# Estimates from a network trained on simulations for known or invented materials (not simulated directly)

Q: What does ML-r2SCAN+rVV10 and r2SCAN give for MgAl2O3S (P1)?
A: The largest longitudinal d is 4.4 pC/N.

Task: estimate the ML-r2SCAN meta-GGA result for ZrO4Se (P212121).
Answer: largest longitudinal d 3.0 pC/N

Q: What does ML-r2SCAN meta-GGA give for PbScO2F (P4mm)?
A: The largest longitudinal d is 40.2 pC/N.

Task: estimate the ML-r2SCAN meta-GGA result for KTi3O19P5 (Cm).
Answer: largest longitudinal d 3.7 pC/N